Surrogate-model predictions

Q: What does estimated r²SCAN+rVV10 give for the CuAl2(101)/Xe(111) interface (remark: this method failed a lab check: work of separation)?
A: The separation work is 0.2 J/m².

Task: estimate the estimated r²SCAN+rVV10 result for the Ni3N(10-11)/TaN(10-10) (P-62m) interface.
Answer: separation work 4.5 J/m²